These calculated values have been blurred a little, so none is exact.

The short answer is that the approximate HSE06 Eb (positive means attraction) for neutral pair from neutral constituents for a nearest-neighbor Nb_Zr–v_O pair in monoclinic zirconium(IV) oxide is about 0.7 eV.
As for the Cu (111)/GaN (10−10) interface (remark: this method failed its lab check), the work of separation with approximate r²SCAN+rVV10 comes out at about 1.96 J m-2.
When a nearest-neighbor Ga_Zn–Li_Zn pair in indium gallium zinc oxide (P2/m, modeled as an ordered alloy) is treated with approximate PBE0, the Eb (positive means attraction) for Ga_Zn^{+} + Li_Zn^{0} ⇌ (Ga_Zn–Li_Zn)^{+} is 0.33 eV.
With the approximate r²SCAN with HSE06 band edges functional, the electron barrier height for a film of ZrNi2Ga on 3C-SiC (110) (remark: this method failed its lab check) works out to about 0.3 eV.
Checked the approximate r2SCAN E_f^vac for v_Ir-mediated Zn_Ir diffusion in iridium and got 1.78 eV.
